crystal & space group & case & method & remark & result \\
\hline
Hg3Ru4P4 & Immm & - & ML-r2SCAN & - & ΔE$_{f}$ -0.3 eV/atom \\
triclinic Al$_{3}$BBe$_{2}$S$_{8}$ & P1, triclinic & N$_{Al}$ & ML-HSE06 & further charges may be stable & transition level ε(0/-) measured from the VBM 2.1 eV \\
trigonal GeHfIn$_{2}$Te$_{6}$ & P3, trigonal & (0001)-oriented surface, from the bulk band edges & ML-HSE06 & - & ionization potential (IP) 5.4 eV \\
SiGe(100)/LaZn$_{5}$ interface & - & - & ML-r2SCAN & - & interfacial energy γ 0.5 J m⁻² \\
rhombohedral CrMn$_{2}$O$_{6}$Sb & R32, rhombohedral & - & ML-r2SCAN+U & - & G 71 GPa \\
orthorhombic Nb$_{5}$B$_{6}$(010) on a C-type Lu$_{2}$Si$_{2}$O$_{7}$(010) substrate, fit 2 & - & - & ML-r2SCAN+rVV10 with HSE06 band edges & this method failed a lab check & n-type Schottky barrier 1.9 eV \\
a-Lu$_{0.6}$Si$_{0.4}$O$_{1.46}$N$_{0.16}$ on 4H-SiC & - & - & ML-r2SCAN with hybrid band edges & a learned potential made the glass; this method failed a lab check & conduction band offset (CBO, Lu$_{0.6}$Si$_{0.4}$O$_{1.46}$N$_{0.16}$ minus 4H-SiC) 1.2 eV \\
rhombohedral Ti$_{2}$CH & R-3m, rhombohedral & (0001)-oriented surface & ML-r2SCAN & - & workfunction 4.3 eV \\